Learned estimates of DFT results for materials that may not exist:

Calculations on YHfSb [P-62m] with ML-r2SCAN meta-GGA yield a T<sub>D</sub> of 276 K.
Calculations on C<sub>10</sub>H<sub>10</sub>Br<sub>2</sub>Li<sub>2</sub>F<sub>2</sub> [P-1] with ML-r²SCAN+rVV10 shifted to the HSE06 gap yield a zero-frequency electronic refractive index of 1.69.
Calculations on wakefieldite (YVO<sub>4</sub>) with ML-HSE06 hybrid DFT yield an estimated minimum direct energy gap of 4.56 eV.
Calculations on Mg<sub>8</sub>Sn<sub>8</sub>Sb<sub>15</sub>P [C2] with ML-HSEsol yield a magnetization M of 0.000 μB per atom.
Calculations on RuTi<sub>3</sub>Ni<sub>4</sub>Sb<sub>4</sub> [P-43m] with ML-r2SCAN meta-GGA yield an absolute spin polarisation at the Fermi level of 63.3 %.
Calculations on Bi2CdSe4 [C2/m] with ML-r²SCAN+rVV10 yield a mean sound speed of 1.63 km/s.
Calculations on ZnZrAu6 [C2/m] with ML-r2SCAN meta-GGA yield an absorptive part of the interband relative permittivity at 1 eV of 40.5.
Calculations on C<sub>18</sub>H<sub>20</sub> [P2<sub>1</sub>/c] with ML-HSE06 hybrid DFT yield an estimated SOC-corrected band gap of 4.44 eV.